These calculated values have been blurred a little, so none is exact

At the approximate HSE06 level, nitrogen on the oxygen site complexed with boron on the silicon site in alpha-quartz silicon dioxide (remark: B_Si–N_O(+2) has rearranged away from the named sites; the host may rearrange around B_Si–N_O(+2)) shows an ε(2+/+) − Ev of 0.35 eV.
At the approximate HSE06 level, a vacant cadmium site complexed with arsenic on the tellurium site in zinc-blende cadmium telluride (remark: As_Te–v_Cd(+2) can rearrange into a lower defect; the host may rearrange around As_Te–v_Cd(-1); As_Te–v_Cd can rearrange into a lower defect) shows an ε(2+/-) − Ev of 0.12 eV.